# Approximate values from a learned model for materials that may not exist (not calculations)

According to ML-r2SCAN+rVV10, amorphous Bi61O15Sr14Al10 oxide (remark: a learned potential made the glass) has a Young's modulus of 42.4 GPa.

According to ML-r2SCAN+rVV10, amorphous Si21.3Al17.4O46.6N14.7 (remark: a learned potential made the glass) has a Young's modulus of 137 GPa.

At the ML-r2SCAN+rVV10 level, amorphous Te-Nb-Se (24 at.% Nb and 11 at.% Se, balance Te) (remark: a learned potential made the glass) shows a Young's modulus of 25.7 GPa.

According to ML-r2SCAN+rVV10, amorphous Zr27La5.2Nb4.8Si2.8O22.9N37.4 (remark: a learned potential made the glass) has a Young's modulus of 136 GPa.

At the ML-r2SCAN+rVV10 level, amorphous Al72Si15Ca13 oxide (remark: a learned potential made the glass) shows a Young's modulus of 118 GPa.

At the ML-r2SCAN+rVV10 level, amorphous Si-Ba-Mg-O (cation ratio Si:Ba:Mg = 51:37:12) (remark: a learned potential made the glass) shows a Young's modulus of 58 GPa.

At the ML-r2SCAN+rVV10 level, amorphous Al69Mo31 oxide (remark: a learned potential made the glass) shows a Young's modulus of 107 GPa.

According to ML-r2SCAN+rVV10, amorphous Sn-Ga-Se-S (18 at.% Ga, 17 at.% Se and 9 at.% S, balance Sn) (remark: a learned potential made the glass) has a Young's modulus of 43.8 GPa.